{"compound": "Fm-3m GeTe(100) on P21/c Ba2TiO4(10-1)", "method": "ML-r2SCAN+rVV10 with HSE06 band edges", "valence offset (film less substrate) [eV]": 3.55}